Machine-learning estimates, not calculations

gallium phosphide GaP in F-43m, interstitial nickel diffusion, zinc-blende, 2+ charge state by ML-predicted HSE06 → migration barrier 0.84 eV
TiO2 in P42/mnm, Cu migration by the interstitial mechanism, rutile, charge +3 by estimated HSE06 → migration barrier 0.44 eV
HfSiO4 in I41/amd, nitrogen–vacancy pair moving on the oxygen sublattice, zircon-type, neutral charge state by ML-estimated r2SCAN → migration barrier 3.14 eV
zirconium oxide ZrO2 in P42/nmc, tantalum–vacancy pair moving on the zirconium sublattice, tetragonal, 3- charge state by estimated r2SCAN → migration barrier 3.44 eV
Si in Fd-3m, Ca migration by the vacancy mechanism, diamond-cubic, on Si's site, paired with a vacancy of Si, charge -4 by surrogate r2SCAN → migration barrier 2.51 eV
hafnium oxide HfO2 in Pca21, interstitial phosphorus diffusion, polar orthorhombic, 1+ charge state by surrogate r2SCAN → migration barrier 1.08 eV
C in Fd-3m, interstitial silver diffusion, diamond-cubic, 1+ charge state by ML-estimated HSE06 → migration barrier 2.33 eV
SiC in P63mc, interstitial calcium diffusion, 4H, 2+ charge state by ML-r2SCAN → migration barrier 2.38 eV
GeO2 in P42/mnm, interstitial carbon diffusion, rutile, 2+ charge state by ML-HSE06 → migration barrier 1.51 eV
ZnTe in F-43m, Hf migration by the interstitial mechanism, zinc-blende, charge +2 by estimated HSE06 → migration barrier 1.29 eV
titanium nitride TiN in Fm-3m, selenium–vacancy pair moving on the nitrogen sublattice, rock-salt by surrogate r2SCAN → migration barrier 3.68 eV
WS2 in P63/mmc, F migration by the interstitial mechanism, bulk 2H, charge +1 by surrogate r2SCAN → migration barrier 1.23 eV
gallium arsenide GaAs in F-43m, interstitial zirconium diffusion, zinc-blende, 4+ charge state by ML-predicted r2SCAN → migration barrier 2.19 eV
yttrium aluminum oxide Y3Al5O12 in Ia-3d, interstitial bromine diffusion, garnet, 1+ charge state by surrogate r2SCAN → migration barrier 1.13 eV
indium gallium zinc oxide InGaZnO4 in P2/m, interstitial vanadium diffusion, ordered crystalline, 2+ charge state by ML-r2SCAN → migration barrier 1.12 eV
BN in F-43m, interstitial gold diffusion, zinc-blende, 1- charge state by estimated r2SCAN → migration barrier 1.43 eV